| Crystal | Space group | Case | Theory | Result |
|---|---|---|---|---|
| orthorhombic CsRbCdSiTe4 | #23 | - | ML-r2SCAN+rVV10 | isotropic average of the lattice thermal conductivity tensor at 300 K without isotopic disorder (phonon Boltzmann equation, r2SCAN meta-GGA) 0.65 W m⁻¹ K⁻¹ |
| orthorhombic Al5As3Se3 | #25 | - | ML-DFT-r2SCAN | isotropic average of the lattice thermal conductivity tensor at 300 K without isotopic disorder (phonon Boltzmann equation, r2SCAN meta-GGA) 17.0 W m⁻¹ K⁻¹ |
| orthorhombic In8As24P31N | #65 | T/K = 300 | ML-r2SCAN+rVV10 | isotopically pure lattice thermal conductivity 4.7 W m⁻¹ K⁻¹ |
| triclinic Ba(AsF6)F | #2 | T/K = 300 | ML-DFT-r2SCAN | isotopically pure lattice thermal conductivity 0.77 W m⁻¹ K⁻¹ |
| Ba3SrMg4O8 | R32 | - | ML-DFT-r2SCAN | isotropic average of the lattice thermal conductivity tensor at 300 K without isotopic disorder (phonon Boltzmann equation, r2SCAN meta-GGA) 2.56 W m⁻¹ K⁻¹ |
| tetragonal Li2CaGeO4 | #121 | T/K = 300 | ML-DFT-r2SCAN | isotopically pure lattice thermal conductivity 7.9 W m⁻¹ K⁻¹ |
| monoclinic Ba4La2Mg4O11 | #15 | T/K = 300 | ML-DFT-r2SCAN | isotopically pure lattice thermal conductivity 1.52 W m⁻¹ K⁻¹ |
| SrCd2Sb2 | P-3m1 | at 300 K | ML-r2SCAN+rVV10 | isotopically pure lattice thermal conductivity 2.48 W m⁻¹ K⁻¹ |